| Crystal | Space group | Theory | Bulk elastic modulus [GPa] |
|---|---|---|---|
| Ti8InReOs2Si12 | P-4, #81 | ML-PBEsol | 173 |
| AgMgGaTe3 | Cc | ML-r²SCAN | 42.0 |
| BaZnPtTe3 | Pmc2_1, #26 | ML-r²SCAN | 35.8 |
| Sc12Ni5Ga | Immm, #71 | ML-PBEsol | 83 |
| Sr2Zn2Bi3 | C2/m, #12 | ML-r²SCAN+rVV10 | 38.6 |
| RbNaTcF6 | P-31c | ML-r²SCAN | 27.4 |
| Sc17HfB36 | R-3m, #166 | ML-r²SCAN | 201 |
| La3Ga4Sb3N13 | C222, #21 | ML-r²SCAN+rVV10 | 141 |
| Li4Zn3Ga | P-4m2, #115 | ML-r²SCAN | 48.9 |
| NaWSbO6 | P4_2nm, #102 | ML-r²SCAN | 149 |
| RbSbBrF3 | I-42m, #121 | ML-r²SCAN | 16.6 |
| LaRh2Si2 | I4/mmm, #139 | ML-PBEsol | 139 |
| BaTiV2O8 | P-3, #147 | ML-r²SCAN+U | 36.1 |
| ordered In1.75Ga0.25Te3 | R-3, #148 | ML-r²SCAN | 24.4 |
| NaMg6Ge3Bi5 | P1, #1 | ML-r²SCAN+rVV10 | 35.8 |
| K6IBr3Cl2 | C2/m, #12 | ML-r²SCAN+rVV10 | 16.6 |
| RbCaSnBrCl4 | P2_1/c, #14 | ML-r²SCAN+rVV10 | 18.3 |
| Sr12Co10O27 | P1, #1 | ML-r²SCAN+U | 105 |
| Ag2NiF4 | Pbam | ML-r²SCAN | 84 |
| CsLiUSe3 | Cmcm, #63 | ML-r²SCAN+rVV10 | 29.1 |
| RhPtZn2 | P4/mmm | ML-r²SCAN | 198 |
| Rb2PaTaO6 | Fm-3m, #225 | ML-r²SCAN | 169 |
| Be12NbCoB2Ir2 | C2/m, #12 | ML-r²SCAN | 194 |
| Eu4Pd12P | Im-3m, #229 | ML-r²SCAN | 116 |